At the ML-DFT-r2SCAN level, DySnAl (P6_3/mmc) shows an elastic tensor component C44 of 46.6 GPa.
At the ML-r2SCAN+U level, Cu3NiO4(O2) (C2/c) shows an elastic tensor component C44 of 45.2 GPa.
At the ML-DFT-r2SCAN level, Te2Ge (Pnma) shows an elastic tensor component C44 of 12.6 GPa.
At the ML-DFT-r2SCAN level, ordered V3Sn0.5Ge0.5 (Pm-3) shows an elastic tensor component C44 of 55.5 GPa.